Approximate values: calculated results with some random noise added.

In the case of a Ga–vacancy defect pair (Ga_Mg–Va_Mg) in periclase (magnesium oxide), the binding energy (positive if they attract) (Fermi level at mid-gap) from approximate hybrid DFT (HSE06) is about 0.73 eV.
For Rh alloyed with Tl (T = 500 K), the approximate DFT (r2SCAN) segregation energy at the deepest site is about -0.89 eV.
For reference, the approximate HSE06 + SOC shift of the electron barrier for substitutional B on Si site 1 of plane 5, with 4 Si nearest neighbors, in sample 26 of an amorphous Ti0.50Si0.50 contact to Si is about 1.1 eV.
The approximate r²SCAN with HSE06 band edges number for the electron barrier of a V3Rh contact to H-terminated diamond(001) (remark: this method failed its lab check) is about 4.52 eV.
